Values estimated by a neural network for real and hypothetical materials

* Y(TeO3)F in P21/m, F and O on each other's sites, charge: 0: ML-r2SCAN energy to exchange two nearby atoms 1.8 eV
* Ga5Bi3PoO14 in P321, trigonal, Ga–Po antisite pair, charge: 0: ML-r2SCAN energy to exchange two nearby atoms 1.5 eV
* Ag2MgGaF7 in Imma, Ga and Mg on each other's sites, charge: 0: ML-r2SCAN energy to exchange two nearby atoms 0.3 eV
* Sc6NbSiRu4Pt5 in P2/m, monoclinic, Nb–Pt antisite pair, charge: 0: ML-r2SCAN energy to exchange two nearby atoms 1.4 eV
* copper chromium thiophosphate (CuCrP2S6) in C2, monoclinic, Cr–S antisite pair, charge: 0: ML-r2SCAN energy to exchange two nearby atoms 5.1 eV
* Rb4CdBr6 in R-3c, Cd and Rb on each other's sites, charge: 0: ML-r2SCAN+rVV10 energy to exchange two nearby atoms 1.4 eV
* Cr5LaP3 in P2_1/m, monoclinic, Cr–La antisite pair, charge: 0: ML-r2SCAN energy to exchange two nearby atoms 3.4 eV
* CuScSb2 in P4/nmm, tetragonal, Cu–Sb antisite pair, charge: 0: ML-r2SCAN energy to exchange two nearby atoms 2.3 eV
* Bi3YTe6 in R-3m, rhombohedral, Bi–Y antisite pair, charge: 0: ML-r2SCAN+rVV10 energy to exchange two nearby atoms 0.0 eV
* InMg7Y3 in P6_3/mmc, hexagonal, Mg–Y antisite pair, charge: 0: ML-r2SCAN energy to exchange two nearby atoms 0.7 eV
* Sr6SmRhB6O18 in R-3, rhombohedral, Sr–Sm antisite pair, charge: 0: ML-r2SCAN energy to exchange two nearby atoms 0.6 eV
* Sb2Si3O9 in P6_3/m, hexagonal, Sb–Si antisite pair, charge: 0: ML-r2SCAN energy to exchange two nearby atoms 2.9 eV
* Ba2CaFeO6 in Fm-3m, Ca and Ba on each other's sites, charge: 0: ML-r2SCAN+U energy to exchange two nearby atoms 1.6 eV
* silver indium oxide (AgInO2) in Pna2_1, orthorhombic, Ag–In antisite pair, charge: 0: ML-r2SCAN energy to exchange two nearby atoms 1.3 eV
* Ti2ScS4 in C2/m, monoclinic, Sc–S antisite pair, charge: 0: ML-r2SCAN+rVV10 energy to exchange two nearby atoms 7.3 eV
* ZnCu2 in Pnma, orthorhombic, Zn–Cu antisite pair, charge: 0: ML-r2SCAN energy to exchange two nearby atoms 0.2 eV